amorphous Mg oxynitride with 12% N by ML-HSE06 (remark: a learned potential made the glass) -> predicted gap with tail states 3.22 eV
a-Ga-Sc-Al-O-N (cation ratio Ga:Sc:Al = 49:41:10, N/(N+O) = 0.31) by ML-HSE06 (remark: a learned potential made the glass) -> predicted gap with tail states 3.60 eV
amorphous Ta87Y13 oxide by ML-HSE06 (remark: a learned potential made the glass) -> predicted gap with tail states 4.57 eV
a-Si–Te–Se–S (20 at.% Si, 23 at.% Te, 50 at.% Se and 7 at.% S) by ML-HSE06 (remark: a learned potential made the glass) -> predicted gap without tail states 2.09 eV
amorphous Si58Sr28Ti7Ta7 oxynitride with 28% N by ML-HSE06 (remark: a learned potential made the glass) -> predicted gap with tail states 3.58 eV
a-Al-Si-O-N (cation ratio Al:Si = 54:46, N/(N+O) = 0.24) by ML-r²SCAN (remark: a learned potential made the glass) -> predicted gap with tail states 3.56 eV
amorphous Sb70Sc30 oxide by ML-HSE06 (remark: a learned potential made the glass) -> predicted gap with tail states 3.84 eV
amorphous Si66Sr34 oxide by ML-r²SCAN (remark: a learned potential made the glass) -> predicted gap with tail states 4.31 eV
a-Ge–Te (18 at.% Ge and 82 at.% Te) by ML-r2SCAN+D3 (remark: a learned potential made the glass) -> predicted gap without tail states 0.92 eV
amorphous Ta52As32La16 oxide by ML-HSE06 (remark: a learned potential made the glass) -> predicted gap with tail states 4.79 eV
a-Ga–Ge–Te (12 at.% Ga, 27 at.% Ge and 61 at.% Te) by ML-r2SCAN+D3 (remark: a learned potential made the glass) -> predicted gap without tail states 0.98 eV
a-Al0.7Si0.15Sc0.11Ta0.04Ox by ML-r²SCAN (remark: a learned potential made the glass) -> predicted gap with tail states 4.22 eV
a-Ge–As–Te (19 at.% Ge, 41 at.% As and 40 at.% Te) by ML-HSE06 (remark: a learned potential made the glass) -> predicted gap without tail states 1.41 eV
a-Si-Al-Sc-O-N (cation ratio Si:Al:Sc = 88:8:4, N/(N+O) = 0.4) by ML-HSE06 (remark: a learned potential made the glass) -> predicted gap with tail states 4.30 eV
a-GeScOx (Ge:Sc = 87:13) by ML-r²SCAN (remark: a learned potential made the glass) -> predicted gap with tail states 3.66 eV
a-Sr-Si-Y-O-N (cation ratio Sr:Si:Y = 69:27:4, N/(N+O) = 0.34) by ML-HSE06 (remark: a learned potential made the glass) -> predicted gap with tail states 2.80 eV
a-La-Si-Al-O-N (cation ratio La:Si:Al = 66:19:15, N/(N+O) = 0.34) by ML-HSE06 (remark: a learned potential made the glass) -> predicted gap with tail states 3.62 eV
a-Ge–Sb–Te (9 at.% Ge, 9 at.% Sb and 82 at.% Te) by ML-r2SCAN+D3 (remark: a learned potential made the glass) -> predicted gap without tail states 0.88 eV
a-Ga–Ge–As–Te–Se (23 at.% Ga, 19 at.% Ge, 4 at.% As, 20 at.% Te and 34 at.% Se) by ML-HSE06 (remark: a learned potential made the glass) -> predicted gap without tail states 1.89 eV
a-Si-Ta-O-N (cation ratio Si:Ta = 85:15, N/(N+O) = 0.19) by ML-r²SCAN (remark: a learned potential made the glass) -> predicted gap with tail states 2.66 eV
a-Si-Mg-La-O-N (cation ratio Si:Mg:La = 68:23:9, N/(N+O) = 0.37) by ML-r²SCAN (remark: a learned potential made the glass) -> predicted gap with tail states 3.30 eV
amorphous As12Sb3Se85 by ML-r2SCAN+D3 (remark: a learned potential made the glass) -> predicted gap without tail states 1.53 eV
amorphous Si69Y13Ir10Ti8 oxynitride with 5% N by ML-HSE06 (remark: a learned potential made the glass) -> predicted gap with tail states 4.02 eV
a-SiScOx (Si:Sc = 90:10) by ML-r²SCAN (remark: a learned potential made the glass) -> predicted gap with tail states 4.82 eV
amorphous As68Mg32 oxide by ML-HSE06 (remark: a learned potential made the glass) -> predicted gap with tail states 4.45 eV
amorphous Al48Ti30Si22 oxide by ML-HSE06 (remark: a learned potential made the glass) -> predicted gap with tail states 4.38 eV
amorphous As11Ga10S38Te41 by ML-HSE06 (remark: a learned potential made the glass) -> predicted gap without tail states 1.48 eV
amorphous Mg54Sc26Si20 oxide by ML-r²SCAN (remark: a learned potential made the glass) -> predicted gap with tail states 4.07 eV
a-SiLaTaScOx (Si:La:Ta:Sc = 76:11:9:4) by ML-r²SCAN (remark: a learned potential made the glass) -> predicted gap with tail states 4.28 eV
a-Sr0.5Si0.37Ta0.13Ox by ML-HSE06 (remark: a learned potential made the glass) -> predicted gap with tail states 5.23 eV
a-Si-Mg-Y-Sc-O-N (cation ratio Si:Mg:Y:Sc = 38:32:22:8, N/(N+O) = 0.31) by ML-r²SCAN (remark: a learned potential made the glass) -> predicted gap with tail states 3.24 eV
a-Si0.7Ta0.25Ti0.05Ox by ML-HSE06 (remark: a learned potential made the glass) -> predicted gap with tail states 5.19 eV